Estimated by a model fitted to DFT

Pnma Cr3C(010) on P-3m1 CaI2(0001) was studied in surrogate r2SCAN+rVV10 (remark: this method failed a lab check: work of separation), where its work of separation equals 0.38 J/m².
hexagonal ScTe(101̄0) with a tetragonal Hf₂Ge(101) overlayer was studied in surrogate r2SCAN+rVV10, where its work of separation equals 1 J/m².
Within surrogate r2SCAN+rVV10, orthorhombic Sr₃SiO(100) with a rhombohedral LiPb(101̄1) overlayer (remark: this method failed a lab check: work of separation) is found to have a work of separation of 1.02 J/m².